V₁₁ZrO₁₈ (space group P1, #1), neutral Vac_O defect, O-rich by ML-r2SCAN -> defect formation energy 5.60 eV